Surrogate-model predictions

Calculations on a tetragonal YSi₂(103)/LuS(100) stack with ML-predicted r2SCAN+rVV10 yield an interfacial work of separation of 1.39 J/m2.

Calculations on an Ag(111)/WC(10-11) stack with ML-predicted r2SCAN+rVV10 yield an interfacial work of separation of 2.7 J/m2.

With ML-predicted r2SCAN+rVV10, we obtain for an Al(111)/Y₆WO₁₂(10-11) stack (remark: this method failed a lab check: work of separation) an interfacial work of separation of 1.59 J/m2.

Calculations on a ZrH₂(101)/Na₂Te(110) stack with ML-predicted r2SCAN+rVV10 (remark: this method failed a lab check: work of separation) yield an interfacial work of separation of 0.59 J/m2.

Calculations on an ErAs(100)/SrNbO₃(010) stack with ML-predicted r2SCAN+rVV10 yield an interfacial work of separation of 2.21 J/m2.

With ML-predicted r2SCAN+rVV10, we obtain for a Cd(10-10)/YB₂(11-20) stack an interfacial work of separation of 1.97 J/m2.

Calculations on a PrSF(001)/Sb₂Se₃(100) stack with ML-predicted r2SCAN+rVV10 yield an interfacial work of separation of 0.35 J/m2.

With ML-predicted r2SCAN+rVV10, we obtain for P63mc AlN(11-20) on R-3 MnTiO3(01-12) an interfacial work of separation of 3.12 J/m2.

Calculations on a Nb₅Se₄(100)/HfSi(210) stack with ML-predicted r2SCAN+rVV10 yield an interfacial work of separation of 0.92 J/m2.

Calculations on a TiB(001)/ScNiSb(100) stack with ML-predicted r2SCAN+rVV10 (remark: this method failed a lab check: work of separation) yield an interfacial work of separation of 3.65 J/m2.

Calculations on a Sb₂Te₃(0001)/Rb₂CaH₄(001) stack with ML-predicted r2SCAN+rVV10 yield an interfacial work of separation of 0.18 J/m2.

Calculations on a NiS(02-21)/SiGe(110) stack with ML-predicted r2SCAN+rVV10 (remark: this method failed a lab check: work of separation) yield an interfacial work of separation of 1.86 J/m2.